Neural-network predictions for known or invented materials

ML-r2SCAN+rVV10 predicts that a-Ge-La-Sb (41 at.% La and 12 at.% Sb, balance Ge) (remark: a learned potential made the glass) has a mean coordination of 7.7.

ML-r2SCAN+rVV10 predicts that a-S-Te-Si (41 at.% Te and 16 at.% Si, balance S) (remark: a learned potential made the glass) has a mean coordination of 2.4.

ML-r2SCAN+rVV10 gives a-Se-Sb-Ga (16 at.% Sb and 11 at.% Ga, balance Se) (remark: a learned potential made the glass) a mean coordination of 2.5.

ML-r2SCAN+rVV10 gives a-Se-Si-Ga-Ge (33 at.% Si, 6 at.% Ga and 5 at.% Ge, balance Se) (remark: a learned potential made the glass) a mean coordination of 2.9.

ML-DFT (r2SCAN) predicts that a-N-Ni-Hf (39 at.% Ni and 16 at.% Hf, balance N) (remark: a learned potential made the glass) has a mean coordination of 7.7.

ML-DFT (r2SCAN) gives a-Zr-B (46 at.% B, balance Zr) (remark: a learned potential made the glass) a mean coordination of 10.9.

ML-DFT (r2SCAN) gives amorphous W71B14Ni9Nb6 (remark: a learned potential made the glass) a mean coordination of 12.3.

ML-r2SCAN+rVV10 predicts that a-SiN₀.₅₁₅ (mass density 3.098 g cm⁻³) (remark: a learned potential made the glass; the potential biases the coordination) has a mean coordination of 3.8.

ML-r2SCAN+rVV10 predicts that amorphous Sn36Ge34Se30 (remark: a learned potential made the glass) has a mean coordination of 3.3.

ML-r2SCAN+rVV10 gives a-S-Si-Te (28 at.% Si and 20 at.% Te, balance S) (remark: a learned potential made the glass) a mean coordination of 2.6.

ML-DFT (r2SCAN) gives a-Fe-P-Si-B (26 at.% P, 18 at.% Si and 8 at.% B, balance Fe) (remark: a learned potential made the glass) a mean coordination of 9.6.

ML-DFT (r2SCAN) gives amorphous Ca72Na28 (remark: a learned potential made the glass) a mean coordination of 11.5.

ML-r2SCAN+rVV10 gives Nb-Ga-Ge metallic glass (11 at.% Ga and 4 at.% Ge, balance Nb) (remark: a learned potential made the glass) a mean coordination of 12.4.

ML-r2SCAN+rVV10 predicts that a-Si₀.₈₀₇C₀.₁₉₃:H (17 at.% H, mass density 2.222 g cm⁻³) (remark: a learned potential made the glass; the potential biases the coordination) has a mean coordination of 4.0.

ML-r2SCAN+rVV10 gives a-As-S-Se (33 at.% S and 15 at.% Se, balance As) (remark: a learned potential made the glass) a mean coordination of 2.5.

ML-r2SCAN+rVV10 gives a-S-Se-Sb (34 at.% Se and 9 at.% Sb, balance S) (remark: a learned potential made the glass) a mean coordination of 2.1.

ML-r2SCAN+rVV10 gives a-Ge-Te-Ti (34 at.% Te and 25 at.% Ti, balance Ge) (remark: a learned potential made the glass) a mean coordination of 5.1.

ML-DFT (r2SCAN) gives a-Zr-N-Ti (11 at.% N and 8 at.% Ti, balance Zr) (remark: a learned potential made the glass) a mean coordination of 11.7.

ML-r2SCAN+rVV10 gives amorphous C68H21B11 at 2.194 g/cm³ (remark: a learned potential made the glass; the potential biases the coordination) a mean coordination of 3.4.

ML-r2SCAN+rVV10 gives a-Ge-Te-Sb (32 at.% Te and 14 at.% Sb, balance Ge) (remark: a learned potential made the glass) a mean coordination of 3.3.

ML-DFT (r2SCAN) gives amorphous Co36Ir46H18 (remark: a learned potential made the glass) a mean coordination of 10.8.

ML-r2SCAN+rVV10 predicts that a-Te-As-Si-S (15 at.% As, 13 at.% Si and 13 at.% S, balance Te) (remark: a learned potential made the glass) has a mean coordination of 2.5.

ML-DFT (r2SCAN) gives Co-Fe-Nb metallic glass (40 at.% Fe and 11 at.% Nb, balance Co) (remark: a learned potential made the glass) a mean coordination of 12.7.

ML-DFT (r2SCAN) predicts that amorphous Ti28Ta16Co48N8 (remark: a learned potential made the glass) has a mean coordination of 12.0.

ML-DFT (r2SCAN) predicts that Co-B-Nb-Ti metallic glass (20 at.% B, 8 at.% Nb and 8 at.% Ti, balance Co) (remark: a learned potential made the glass) has a mean coordination of 12.1.

ML-r2SCAN+rVV10 predicts that Zr-Co-B metallic glass (32 at.% Co and 16 at.% B, balance Zr, mass density 2.040 g cm⁻³) (remark: a learned potential made the glass; the potential biases the coordination) has a mean coordination of 9.5.

ML-r2SCAN+rVV10 gives a-Se-Ti-P-Ga (35 at.% Ti, 16 at.% P and 4 at.% Ga, balance Se) (remark: a learned potential made the glass) a mean coordination of 5.3.

ML-r2SCAN+rVV10 predicts that a-Te-Ge-S (26 at.% Ge and 17 at.% S, balance Te) (remark: a learned potential made the glass) has a mean coordination of 2.6.

ML-r2SCAN+rVV10 gives Ga-Zr metallic glass (29 at.% Zr, balance Ga, mass density 2.608 g cm⁻³) (remark: a learned potential made the glass; the potential biases the coordination) a mean coordination of 6.8.

ML-r2SCAN+rVV10 predicts that a-Se-Sb-Ge (10 at.% Sb and 2 at.% Ge, balance Se) (remark: a learned potential made the glass) has a mean coordination of 2.2.

ML-r2SCAN+rVV10 gives amorphous Zr58N42 at 3.463 g/cm³ (remark: a learned potential made the glass; the potential biases the coordination) a mean coordination of 6.8.

ML-DFT (r2SCAN) gives amorphous Co92N5B3 (remark: a learned potential made the glass) a mean coordination of 12.2.